Estimates for ideal, clean interfaces

compound & theory & remark & result \\
\hline
film of HfTe₅(021) on Fe(110) & surrogate r2SCAN+rVV10 & - & interface separation energy 1.81 J/m² \\
P4/mbm YB4(110) on Pnma Ir2Si(001) & surrogate r2SCAN+rVV10 & - & interface separation energy 4.11 J/m² \\
film of TiO₂(110) [P4₂/mnm] on Rb₂S₃(110) & surrogate r2SCAN+rVV10 & - & interface separation energy 0.43 J/m² \\
CuZn(110)/rock salt-structured KCl(110) interface & surrogate r2SCAN+rVV10 & this method failed a lab check: a work of adhesion's change between two substrates & work of interfacial separation per unit area 0.42 J/m² \\
film of InBi(001) on Fe₂B(001) & surrogate r2SCAN+rVV10 & - & interface separation energy 1.44 J/m² \\
film of ZrSi₂(010) on TiRe(110) & surrogate r2SCAN+rVV10 & - & interface separation energy 5.21 J/m² \\
film of InSe(0001) [P-6m2] on AgBr(111) & surrogate r2SCAN+rVV10 & - & interface separation energy 0.37 J/m² \\
film of hexagonal La(0001) on Mo₃B₂(110) & surrogate r2SCAN+rVV10 & - & interface separation energy 3.39 J/m² \\
film of Zn₃P₂(100) on K₂Se(110) & surrogate r2SCAN+rVV10 & - & interface separation energy 0.78 J/m² \\
film of YN(100) on TiO₂(112) [I4₁/amd] & surrogate r2SCAN+rVV10 & - & interface separation energy 0.82 J/m² \\
film of LaRh(010) on Fe(110) & surrogate r2SCAN+rVV10 & - & interface separation energy 2.39 J/m² \\
Fe(110)/scheelite-structured CaWO₄(001) interface & surrogate r2SCAN+rVV10 & this method failed a lab check: a work of adhesion's change between two substrates & work of interfacial separation per unit area 1.39 J/m² \\
P63/mmc Os(10-10) on P63/mmc Zn(0001) & surrogate r2SCAN+rVV10 & - & interface separation energy 3.84 J/m² \\
Pm-3m YPt3(100) on P-3m1 La2O3(0001) & surrogate r2SCAN+rVV10 & this method failed a lab check: work of separation & interface separation energy 1.33 J/m² \\
film of LuIr₂(111) on TiAl₃(001) & surrogate r2SCAN+rVV10 & - & interface separation energy 4.7 J/m² \\
film of Cu₂SnTe₃(101) on Fe₃Al₂Si₄(010) & surrogate r2SCAN+rVV10 & - & interface separation energy 1.94 J/m² \\
film of TiGe₂(111) on MgAl₂C₂(0001) & surrogate r2SCAN+rVV10 & this method failed a lab check: work of separation & interface separation energy 1.15 J/m² \\
Fd-3m HfMo2(100) on Fm-3m BaF2(111) & surrogate r2SCAN+rVV10 & this method failed a lab check: work of separation & interface separation energy 1.13 J/m² \\
P-4m2 HgCdTe2(112) [zincblende (110)] on Pnma YFeO3(100) & surrogate r2SCAN+rVV10 & - & interface separation energy 0.65 J/m² \\
film of LaRh(010) on Cu(111) & surrogate r2SCAN+rVV10 & - & interface separation energy 2.27 J/m² \\
film of Y₂BiO₂(001) on NbRuSb(100) & surrogate r2SCAN+rVV10 & this method failed a lab check: work of separation & interface separation energy 2.07 J/m² \\
P63/mmc Zr2InN(10-10) on Pnma NiGe(001) & surrogate r2SCAN+rVV10 & - & interface separation energy 1.86 J/m² \\
film of InP(110) on BiInO₃(010) & surrogate r2SCAN+rVV10 & - & interface separation energy 1.35 J/m² \\
film of Sr₃P₄(010) on SnO₂(101) & surrogate r2SCAN+rVV10 & - & interface separation energy 1.5 J/m² \\
Al(001)/anti-CdI2-structured Nb₂C(0001) interface & surrogate r2SCAN+rVV10 & this method has passed no lab check, and failed one on pairs that react & work of interfacial separation per unit area 4.3 J/m² \\
film of Cu₃Ge(100) on trigonal La₂O₃(0001) & surrogate r2SCAN+rVV10 & this method failed a lab check: work of separation & interface separation energy 0.74 J/m² \\
film of NdSb(100) on CuAlS₂(110) & surrogate r2SCAN+rVV10 & this method failed a lab check: work of separation & interface separation energy 0.69 J/m² \\
film of PtSi(100) on SrHg(110) & surrogate r2SCAN+rVV10 & - & interface separation energy 2.16 J/m² \\
film of VRh₃(100) on Ti₃O(0001) & surrogate r2SCAN+rVV10 & - & interface separation energy 6 J/m² \\
film of Y₂C(0001) on Ag₃Sn(021) & surrogate r2SCAN+rVV10 & - & interface separation energy 2.3 J/m² \\
film of Sc₅Si₃(0001) on KHoS₂(0001) & surrogate r2SCAN+rVV10 & this method failed a lab check: work of separation & interface separation energy 1.21 J/m² \\
film of TaN(10-11) [P-6m2] on LuPd(110) & surrogate r2SCAN+rVV10 & - & interface separation energy 3.13 J/m² \\